Estimated by a model fitted to DFT

ML-predicted r2SCAN+rVV10 predicts that a film of rhombohedral Y2C(0001) on antiperovskite Na3OCl(110) (remark: this method failed a lab check: work of separation) has an ideal work of separation of 0.36 J/m^2. ML-predicted r2SCAN+rVV10 gives I4/mmm Pa(110) on P21/c Pd7Se2(001) an ideal work of separation of 4.32 J/m^2. ML-predicted r2SCAN+rVV10 gives a film of hexagonal WC(10-11) on hexagonal Cd(10-11) an ideal work of separation of 2.42 J/m^2. ML-predicted r2SCAN+rVV10 gives P63/mmc Os(0001) on P4/mmm TiAl(101) an ideal work of separation of 5.85 J/m^2. ML-predicted r2SCAN+rVV10 gives a film of α-Ge3N4(10-10) on hexagonal Ba4Ta2O9(10-10) an ideal work of separation of 1.12 J/m^2. ML-predicted r2SCAN+rVV10 predicts that P4/mmm MnPd(101) on Pnma GdScO3(100) (remark: this method failed a lab check: work of separation) has an ideal work of separation of 2.03 J/m^2. ML-predicted r2SCAN+rVV10 predicts that Pnma TiSi(110) on Pm-3m TiRe(110) has an ideal work of separation of 4.27 J/m^2. ML-predicted r2SCAN+rVV10 gives a film of cubic LiZn(111) on bcc Li(111) an ideal work of separation of 1.13 J/m^2. ML-predicted r2SCAN+rVV10 gives a film of tetragonal ZrSiS(001) on tetragonal WB(001) an ideal work of separation of 0.87 J/m^2. ML-predicted r2SCAN+rVV10 gives a film of hexagonal Ru(10-11) on rhombohedral LiNbO3(11-20) (remark: this method failed a lab check: work of separation) an ideal work of separation of 1.79 J/m^2. ML-predicted r2SCAN+rVV10 predicts that a film of bcc Na(110) on tetragonal CoPt(100) has an ideal work of separation of 2.15 J/m^2. ML-predicted r2SCAN+rVV10 predicts that a film of rhombohedral GeTe(11-20) on rhombohedral RbHoO2(10-14) has an ideal work of separation of 0.5 J/m^2. ML-predicted r2SCAN+rVV10 gives a film of tetragonal Ti2N(210) on tetragonal Ta2B(001) an ideal work of separation of 4.39 J/m^2. ML-predicted r2SCAN+rVV10 predicts that a film of orthorhombic SrCO3(001) on trigonal CaMg2N2(0001) has an ideal work of separation of 0.8 J/m^2. ML-predicted r2SCAN+rVV10 gives a film of cubic BaF2(110) on orthorhombic YF3(101) an ideal work of separation of 0.47 J/m^2. ML-predicted r2SCAN+rVV10 predicts that I-42m Cu2CdSnTe4(001) on P42/mnm TiO2(110) has an ideal work of separation of 0.38 J/m^2. ML-predicted r2SCAN+rVV10 gives a film of hexagonal Zr5Ge3(10-10) on tetragonal BiOBr(001) (remark: this method failed a lab check: work of separation) an ideal work of separation of 1.2 J/m^2. ML-predicted r2SCAN+rVV10 gives Pnnm FeP2(010) on Fm-3m Mg2Sn(111) an ideal work of separation of 1.1 J/m^2. ML-predicted r2SCAN+rVV10 gives a film of L10 MnPt(110) on orthorhombic Ti6Ge5(010) an ideal work of separation of 3.34 J/m^2. ML-predicted r2SCAN+rVV10 gives a film of fcc Pt(100) on tetragonal RbN3(001) (remark: this method failed a lab check: work of separation) an ideal work of separation of 1.12 J/m^2. ML-predicted r2SCAN+rVV10 predicts that a film of hexagonal Nb3S4(10-10) on hexagonal Re(10-10) has an ideal work of separation of 2.33 J/m^2. ML-predicted r2SCAN+rVV10 predicts that a film of anti-ThCr2Si2-type Gd2BiO2(001) on fluorite ThO2(110) (remark: this method failed a lab check: work of separation) has an ideal work of separation of 1.97 J/m^2. ML-predicted r2SCAN+rVV10 gives a film of hexagonal NbN(10-10) on rhombohedral Bi2Te2S(0001) (remark: this method failed a lab check: work of separation) an ideal work of separation of 0.35 J/m^2. ML-predicted r2SCAN+rVV10 gives a film of rock-salt TbTe(100) on β-Zr2N2S(0001) (remark: this method failed a lab check: work of separation) an ideal work of separation of 0.94 J/m^2.